Surrogate-model predictions

Within ML-predicted DFT-HSE06, interstitial Na next to interstitial vanadium in quartz (SiO<sub>2</sub>) (space group P3<sub>2</sub>21, #154) (remark: shallow levels aren't counted) is found to have a triple donor level (+2/+3) above E<sub>v</sub> of 2.62 eV.
Within ML-predicted DFT-HSE06, the C–vacancy complex (CO–VO) in HfSiO<sub>4</sub> (space group I4<sub>1</sub>/amd, #141) (remark: shallow levels aren't counted) is found to have a transition level (+4/+6) above E<sub>v</sub> of 1.79 eV.
Within ML-predicted DFT-HSE06, the Ge–vacancy complex (GeB–VN) in h-BN (remark: shallow levels aren't counted) is found to have an acceptor level (−1/0) above E<sub>v</sub> of 4.26 eV.
Within ML-DFT-HSE06, the Cu–Li complex (CuHf–LiHf) in ordered Hf<sub>0.5</sub>Zr<sub>0.5</sub>O<sub>2</sub> (space group Pc, #7) (chemically ordered alloy) (remark: shallow levels aren't counted) is found to have a transition level (−4/−3) above E<sub>v</sub> of 2.02 eV.
Within surrogate DFT-HSE06, In on Ga's site next to a vacancy of Ga in wurtzite GaN (space group P63mc) (remark: shallow levels aren't counted) is found to have an acceptor level (−1/0) above E<sub>v</sub> of 1.39 eV.
Within ML-predicted DFT-HSE06, the Be–Ta complex (BeAl–TaAl) in sapphire (Al<sub>2</sub>O<sub>3</sub>) (remark: shallow levels aren't counted) is found to have a triple donor level (+2/+3) above E<sub>v</sub> of 0.12 eV.
Ba on Al's site next to interstitial Na in wurtzite AlN (space group P63mc) was studied in surrogate DFT-HSE06 (remark: shallow levels aren't counted), where its double donor level (+1/+2) above E<sub>v</sub> equals 0.59 eV.
Within estimated DFT-HSE06, the Sb–Li complex (Sb<sub>Ge</sub>–Li<sub>i</sub>) in Ge (remark: shallow levels aren't counted) is found to have a transition level (0/+2) above E<sub>v</sub> of 0.64 eV.